Task: estimate the ML-r2SCAN+rVV10 with HSE06 band edges result for Mg2Ge(111) [Fm-3m] with a ThN(110) [Fm-3m] overlayer (remark: this method failed a lab check).
Answer: Schottky barrier Φ_n -0.08 eV

Task: estimate the ML-r2SCAN result for a (112)-oriented PtAg4Cu2 surface (P-4m2, #115).
Answer: E_vac − E_F 4.60 eV

Q: What does ML-r2SCAN+rVV10 with HSE06 band edges give for HfO2(110) [Fm-3m] with a Ti2AlC(0001) [P6_3/mmc] overlayer (remark: this method failed a lab check)?
A: The Schottky barrier Φ_n is 0.69 eV.

Q: What does ML-r2SCAN+D3 give for non-crystalline Se-Sb-Ge (11 at.% Sb and 9 at.% Ge, balance Se) (remark: a learned potential made the glass)?
A: The ΔE_f is -0.04 eV/atom.

Q: What does ML-r2SCAN+rVV10 give for I41/amd Sn(110) on R-3m Bi2Te2S(0001) (remark: this method failed a lab check)?
A: The work of separation is 0.35 J m⁻².

Q: What does ML-r2SCAN give for RuCeBa2O6 (Fm-3m, #225) (remark: without LO-TO splitting)?
A: The highest optical phonon frequency at Γ is 748 1/cm.

Q: What does ML-r2SCAN+rVV10 give for AgLa2O6P (P-1, #2)?
A: The formation energy from the elements is -2.97 eV/atom.

Task: estimate the ML-r2SCAN with HSE06 band edges result for Hf on Y's site in YVO4 (Cmcm) (remark: further charges may be stable).
Answer: charge-state transition level (+/0) referenced to the VBM 3.86 eV

Q: What does ML-r2SCAN+rVV10 give for AuI3 (P21/c)?
A: The estimated band gap is 0.58 eV.

Task: estimate the ML-r2SCAN+rVV10 with HSE06 band edges result for Zn2V2O7(021) [C2/m] with a CoSi2(111) [Fm-3m] overlayer (remark: this method failed a lab check).
Answer: Schottky barrier Φ_n 0.35 eV

Task: estimate the ML-r2SCAN result for Mg3Nb on a-Al2O3 (remark: a learned potential made the glass).
Answer: unrelaxed W_ad 1.59 J m⁻²

Task: estimate the ML-r2SCAN result for K and Sb on each other's sites in KSb(PO4)2 (R-3) (charge: 0).
Answer: close anti-site pair energy 6.94 eV